# Properties predicted by machine learning (not first-principles results)

When YFe2InC [P-6m2, no. 187] is calculated with ML-DFT-r2SCAN, the largest spin moment within a sphere is 2.24 μB.

We ran ML-DFT-r2SCAN on SrCa3Sn2 [Pmc21, no. 26] and found that its largest longitudinal e is 0.18 C/m².